Output of a DFT surrogate

amorphous Si0.53Ta0.36Al0.11O2.12 by ML-DFT (r2SCAN) (remark: a learned potential made the glass) => static dielectric constant 7.24
amorphous P94Si6 oxide by ML-DFT (r2SCAN) (remark: a learned potential made the glass) => static dielectric constant 5.20
amorphous Nb0.41Ti0.29Si0.2Hf0.1O2.21 by ML-DFT (r2SCAN) (remark: a learned potential made the glass) => static dielectric constant 17.5
amorphous Co71B14Al10Ta5 oxide by ML-DFT (r2SCAN) (remark: a learned potential made the glass) => static dielectric constant 11.8
amorphous Sb0.37Se0.34Te0.22Al0.07 by ML-DFT (r2SCAN) (remark: a learned potential made the glass) => static dielectric constant 31.5
amorphous Hf0.37La0.33Al0.3O1.69 by ML-DFT (r2SCAN) (remark: a learned potential made the glass) => static dielectric constant 18.2
amorphous Bi74In17Si9 oxide by ML-DFT (r2SCAN) (remark: a learned potential made the glass) => static dielectric constant 22.7
amorphous Sb0.52Te0.24In0.12Se0.12 by ML-DFT (r2SCAN) (remark: a learned potential made the glass) => static dielectric constant 41.8